At the ML-r2SCAN+rVV10 level, AgMgBaSb2 (I-4m2) shows a bulk modulus B0 of 45.1 GPa.
At the ML-DFT-r2SCAN level, MoZn3S6 (P-1) shows a bulk modulus B0 of 34.1 GPa.
At the ML-r2SCAN+U level, vanadium(III) phosphate (P2_1/c) shows a bulk modulus B0 of 130 GPa.
At the ML-DFT-r2SCAN level, Zn4Zr5Mg (P4/mmm) shows a bulk modulus B0 of 99 GPa.
According to ML-DFT-r2SCAN, Bi2ZnZrO6 (P21) has a bulk modulus B0 of 72 GPa.
According to ML-DFT-PBEsol, Sc4Se (Cmce) has a bulk modulus B0 of 66 GPa.
At the ML-r2SCAN+U level, W2V2O11 (C2/c) shows a bulk modulus B0 of 60 GPa.
According to ML-DFT-r2SCAN, In3Mg4CaBa (P-3m1) has a bulk modulus B0 of 34.9 GPa.
At the ML-DFT-r2SCAN level, GaBiMo2AsRu (Cmmm) shows a bulk modulus B0 of 99 GPa.
According to ML-DFT-r2SCAN, Au2Zn2CuAgSi2Te8 (P-4) has a bulk modulus B0 of 54 GPa.
According to ML-DFT-r2SCAN, Li6O5SbBr (F-43m) has a bulk modulus B0 of 61 GPa.
According to ML-r2SCAN+U, MnCuAg2O4 (P2/m) has a bulk modulus B0 of 141 GPa.